Predictions of a model fitted to DFT (not first-principles results)

ML-RPBE run on Ba3Ca (space group Pm-3m), (111) surface finished: H adsorption energy (RPBE) = -0.54 eV